Properties predicted by machine learning for known or invented materials.

formula; space group; method; root mean square (RMS) electron velocity on the Fermi surface [×10⁵ m/s]
CaTaSb3; No. 57; ML-r²SCAN+rVV10; 4.83
Ce4Rh3; No. 166; ML-r2SCAN; 1.89